Q: What does ML-r2SCAN+rVV10 with HSE06 band edges give for Bi(0001) on Na2O(111) (antifluorite structure)?
A: The Ec − EF at the interface is 2.54 eV.

Q: What does ML-r2SCAN+rVV10 with HSE06 band edges give for a CuZn(110)/ZnF₂(110) stack?
A: The Ec − EF at the interface is 1.33 eV.

Task: estimate the ML-r2SCAN+rVV10 with HSE06 band edges result for a Pt₃Sn(111)/Sc₂Si₂O₇(110) stack.
Answer: Ec − EF at the interface 2.49 eV

Task: estimate the ML-r2SCAN+rVV10 with HSE06 band edges result for a Cu(001)/KTaO₃(110) stack.
Answer: Ec − EF at the interface -0.38 eV

Task: estimate the ML-r2SCAN+rVV10 with HSE06 band edges result for a Pb(001)/Ta₂O₅(110) stack.
Answer: Ec − EF at the interface 1.77 eV

Task: estimate the ML-r2SCAN+rVV10 with HSE06 band edges result for a Re(0001)/GaPO₄(01−12) stack.
Answer: Ec − EF at the interface 2.62 eV

Task: estimate the ML-r2SCAN+rVV10 with HSE06 band edges result for a Cu₃Au(111)/LiCl(110) stack.
Answer: Ec − EF at the interface 4.08 eV

Task: estimate the ML-r2SCAN+rVV10 with HSE06 band edges result for a CoAl(110)/LaInO₃(001) stack.
Answer: Ec − EF at the interface 1.26 eV

Q: What does ML-r2SCAN+rVV10 with HSE06 band edges give for a NiAl(110)/BeAl₂O₄(100) stack?
A: The Ec − EF at the interface is 4.79 eV.

Task: estimate the ML-r2SCAN+rVV10 with HSE06 band edges result for a Pd(001)/MgF₂(110) stack.
Answer: Ec − EF at the interface 3.41 eV

Task: estimate the ML-r2SCAN+rVV10 with HSE06 band edges result for a Cu₃Au(111)/LaOCl(001) stack.
Answer: Ec − EF at the interface 2.01 eV

Task: estimate the ML-r2SCAN+rVV10 with HSE06 band edges result for a Pd(111)/MgCO₃(10−14) stack.
Answer: Ec − EF at the interface 3.28 eV